# Output of a DFT surrogate

According to ML-DFT-r2SCAN, Nb/S site exchange in Nb14S5 (space group Pnma, no. 62) (charge: 0) has a close anti-site pair energy of 2.0 eV. According to ML-DFT-r2SCAN, Al and Cr on each other's sites in Cr2AlN (space group P63/mmc) (charge: 0) has a close anti-site pair energy of 1.5 eV. At the ML-DFT-r2SCAN level, Ga/Sn site exchange in Pd6Ga3Sn (space group P21/m, no. 11) (charge: 0) shows a close anti-site pair energy of 0.1 eV. According to ML-DFT-r2SCAN, Ge and Ga on each other's sites in Ga3Ge (space group P42/mmc) (charge: 0) has a close anti-site pair energy of 0.2 eV. At the ML-DFT-r2SCAN level, Zr/Ge site exchange in Zr2GeO6 (space group C2/c, no. 15) (charge: 0) shows a close anti-site pair energy of 1.9 eV. At the ML-DFT-r2SCAN level, Ru/Pt site exchange in V2RuPt2 (space group C2/m, no. 12) (charge: 0) shows a close anti-site pair energy of 0.0 eV. At the ML-DFT-r2SCAN level, Ni/Si site exchange in Zr3In4Si6Ni3Pt3 (space group Cm, no. 8) (charge: 0) shows a close anti-site pair energy of 1.1 eV. At the ML-r2SCAN+rVV10 level, Se/Sn site exchange in ordered Sn2Se2.5S0.5 (space group C2/m, no. 12) (charge: 0) shows a close anti-site pair energy of 1.8 eV. At the ML-r2SCAN+U level, W/Hf site exchange in WHfF6 (space group I4/mmm, no. 139) (charge: 0) shows a close anti-site pair energy of 0.4 eV. According to ML-DFT-r2SCAN, Ni/Ge site exchange in ZrNi4Ge (space group F-43m, no. 216) (charge: 0) has a close anti-site pair energy of 0.4 eV. According to ML-r2SCAN+U, Bi and In on each other's sites in BiInTe3 (space group P-1) (charge: 0) has a close anti-site pair energy of 0.5 eV. According to ML-DFT-r2SCAN, Lu and Cu on each other's sites in LuCu (space group Cmcm) (charge: 0) has a close anti-site pair energy of 2.6 eV. According to ML-r2SCAN+rVV10, Sc and La on each other's sites in La3ScSb5 (space group P63/mcm) (charge: 0) has a close anti-site pair energy of 1.8 eV. At the ML-DFT-r2SCAN level, Zr and C on each other's sites in Zr2Mo2C3 (space group I-4m2) (charge: 0) shows a close anti-site pair energy of 8.0 eV. According to ML-DFT-r2SCAN, Au and Tc on each other's sites in TcAu2 (space group P63/mmc) (charge: 0) has a close anti-site pair energy of 1.1 eV. At the ML-DFT-r2SCAN level, O/Cs site exchange in ordered Cs0.75Rb0.25NbO2F2 (space group C2/c, no. 15) (charge: 0) shows a close anti-site pair energy of 4.6 eV.